Estimates from a network trained on simulations:

orthorhombic Sn₆Pd₆Ca (space group Immm) by ML-DFT-r2SCAN -> free-carrier plasma frequency 3.76 eV
Sc8Cr2Ga (space group P4/nmm) by ML-DFT-r2SCAN -> free-carrier plasma frequency 1.62 eV
rhombohedral Sb₆GaSn (space group R3̄) by ML-DFT-r2SCAN -> free-carrier plasma frequency 4.13 eV
tetragonal Ga₃Ni₄Ca₂Ge (space group P4̄m2) by ML-DFT-r2SCAN -> free-carrier plasma frequency 4.46 eV
tetragonal Ga₄Pd₃Sr₂Ge (space group P4̄m2) by ML-DFT-r2SCAN -> free-carrier plasma frequency 4.45 eV
hexagonal BiZr₉As₄ (space group P6₃/mmc) by ML-r²SCAN, from the Fermi surface -> direction-averaged plasma frequency 2.09 eV
cubic Sn₆Rh₇Yb₄ (space group Im3̄m) by ML-DFT-r2SCAN -> free-carrier plasma frequency 2.16 eV
La3V2Cr4Si4 (space group P-62m) by ML-DFT-r2SCAN -> free-carrier plasma frequency 1.62 eV
Mg2Ni4C (space group I41/amd) by ML-DFT-r2SCAN -> free-carrier plasma frequency 3.00 eV
monoclinic NbAuLa₄ (space group C2/m) by ML-DFT-r2SCAN -> free-carrier plasma frequency 2.93 eV
WNi6Mg (space group C2) by ML-DFT-r2SCAN -> free-carrier plasma frequency 2.37 eV
monoclinic Mn₂CuIrCr (space group Cm) by ML-DFT-r2SCAN -> free-carrier plasma frequency 2.83 eV
rhombohedral Rh₃Ag₄NiAl₁₂Y₈ (space group R3m) by ML-DFT-r2SCAN -> free-carrier plasma frequency 2.50 eV
La2SnNi3Ge4 (space group P-4m2) by ML-DFT-r2SCAN -> free-carrier plasma frequency 3.67 eV
orthorhombic BiCuHf (space group Pmma) by ML-r²SCAN+rVV10 -> free-carrier plasma frequency 4.03 eV
triclinic ZnLaSiSb (space group P1) by ML-r²SCAN+rVV10 -> free-carrier plasma frequency 2.01 eV